{"formula": "copper zinc gallium selenide CuZn2GaSe4", "sg": "I-42m", "xc": "ML-DFT-r2SCAN", "optical anisotropy Δn": 0.021}